Learned estimates of DFT results for real and hypothetical materials.

| Crystal | Functional | Remark | Reversible work of separation per unit interface area [J/m2] |
|---|---|---|---|
| NbTeO4(OH) (2L) | ML-r2SCAN+rVV10 | this method failed a lab check | 0.477 |
| TaI2 (2L) | ML-r2SCAN+rVV10 | this method failed a lab check | 0.255 |